Estimates, from a fitted model

For each compound: ML-estimated volume modulus [gigapascals]; ML-estimated total thermal conductivity [W/(m K)]; ML-estimated melting point T_m [kelvins]
Tl3YI3Cl3 = 16.5 0.35 783
Pr0.06Gd0.94S = 98 15 2515
OSi2 (P21/c) = 62 19 1328
Ba13O2 (R-3m) = 9.3 1.1 898
In0.9Bi0.1 = 40.1 22 400
RbCaNbF8 = 25.0 0.9 816
InRu2Si = 216 52 1889
GdB3 (P63/mmc) = 149 23 2858